# Properties predicted by machine learning for real and hypothetical materials

* InSb0.125As0.875/Mg0.5625Cd0.4375S heterojunction grown on Zn0.9375Cd0.0625Se(110): ML-HSE06+SOC (remark: this method failed a lab check) electron barrier from the first layer into the second 0.64 eV
* germanium/germanium heterojunction grown on Si(001): ML-HSE06+SOC (remark: this method failed a lab check) electron barrier from the first layer into the second -0.01 eV
* In0.25Ga0.75As0.75Sb0.25/In0.25Al0.75As0.625Sb0.375 heterojunction grown on InP(110): ML-HSE06+SOC (remark: this method failed a lab check) electron barrier from the first layer into the second 0.75 eV
* Ga0.1875In0.8125As/In0.75Al0.25As0.5P0.5 heterojunction grown on InP(001): ML-HSE06+SOC (remark: this method failed a lab check) electron barrier from the first layer into the second 0.54 eV
* In0.125Ga0.875As0.9375Sb0.0625/aluminum arsenide heterojunction grown on AlAs0.75P0.25(001): ML-HSE06+SOC (remark: this method failed a lab check) electron barrier from the first layer into the second 0.17 eV
* In0.1875Al0.125Ga0.6875P/Al0.0625Ga0.9375As on GaAs(001): ML-HSE06+SOC (remark: this method failed a lab check) electron barrier from the first layer into the second -0.14 eV
* In0.5625Al0.4375As/In0.3125Ga0.6875As0.9375P0.0625 on InP(110): ML-HSE06+SOC (remark: this method failed a lab check) electron barrier from the first layer into the second -0.47 eV
* Al0.1875Ga0.8125As0.75P0.25/zinc selenide heterojunction grown on InP(001): ML-HSE06+SOC (remark: this method failed a lab check) electron barrier from the first layer into the second 0.06 eV